Tl2MgB4O10 [P21/c]
functional: ML-DFT-r2SCAN
static εr: 12

Ho3TmH4S4O20 [P2_1/c, No. 14]
functional: ML-DFT-r2SCAN
static εr: 9

Na2MgGeSe4 [I-42m, No. 121]
functional: ML-r2SCAN and r2SCAN+rVV10
static εr: 11

NaBiO2 [P6_3/mmc, No. 194]
functional: ML-r2SCANh
static εr: 31

YZrTaO6 [Pbcn]
functional: ML-DFT-HSE06
static εr: 22

KMgV3O9 [P-6c2]
functional: ML-r2SCAN+U and HSE06
static εr: 7

Sr3Al2MoO9 [P-3m1, No. 164]
functional: ML-DFT-r2SCAN
static εr: 25

Pr3AuO6 [P-1, No. 2]
functional: ML-DFT-HSE06
static εr: 16

PbFe2F8 [C2, No. 5]
functional: ML-r2SCAN+U and HSE06
static εr: 15

Y2CoCrO6 [R3, No. 146]
functional: ML-r2SCAN+U and HSE06
static εr: 15

Yb6Hf4Sn2O21 [Fd-3m]
functional: ML-r2SCAN and HSE06
static εr: 20

HgCd3S4 [Pmn21]
functional: ML-DFT-r2SCAN
static εr: 11

FeGeF7 [C2221]
functional: ML-r2SCAN+U+rVV10 and HSE06
static εr: 7

Sr3Hf3CuO4F14 [Pc]
functional: ML-DFT-r2SCAN
static εr: 12

NbMnO3 [R3c, No. 161]
functional: ML-r2SCAN+U and HSE06
static εr: 28

InF4 [C2/m, No. 12]
functional: ML-r2SCAN and r2SCAN+rVV10
static εr: 5.3

Li2MnO3 [C2/c, No. 15]
functional: ML-DFT-r2SCAN
static εr: 18

InGaH2O4 [I4/mcm, No. 140]
functional: ML-r2SCAN and r2SCAN+rVV10
static εr: 9

Ac3Y13O24 [P1, No. 1]
functional: ML-r2SCAN and HSE06
static εr: 14

Rb3ScSb2Te6 [C2/m]
functional: ML-r2SCAN+rVV10
static εr: 39

Cu3Mn2O8 [P-1]
functional: ML-r2SCAN and HSE06
static εr: 10

Rb3CaO(CO3)(O2)2 [Cm, No. 8]
functional: ML-DFT-r2SCAN
static εr: 7

RuAl3 [P42/mnm]
functional: ML-DFT-r2SCAN
static εr: 32

AuTeO4 [C2/m, No. 12]
functional: ML-PBEsol+U
static εr: 15

SrLa2ZnS5 [I4/mcm, No. 140]
functional: ML-DFT-r2SCAN
static εr: 23

BaCuAlSe3 [P2_1, No. 4]
functional: ML-DFT-HSE06
static εr: 10

La7PrGa8Te21Se3 [P4mm]
functional: ML-r2SCAN and r2SCAN+rVV10
static εr: 16

Al3AsTe3 [P6_3/mmc, No. 194]
functional: ML-r2SCAN and r2SCAN+rVV10
static εr: 11

Si3TeSe8 [Pnma, No. 62]
functional: ML-r2SCAN and r2SCAN+rVV10
static εr: 9

ZnCoSi2O6 [C2/c, No. 15]
functional: ML-r2SCAN+U, with HSE06's ε∞
static εr: 7

Ca3CrMoBrO7 [Ia-3, No. 206]
functional: ML-r2SCAN+U and HSE06
static εr: 14

FeOF [Pmn21]
functional: ML-r2SCAN+U and HSE06
static εr: 14